Learned estimates of DFT results for known or invented materials.

melilite-type ZnBa$_2$Ge$_2$OS$_6$ by ML-r2SCAN -> hydrostatic piezoelectric strain coefficient (magnitude) 0.2 pC/N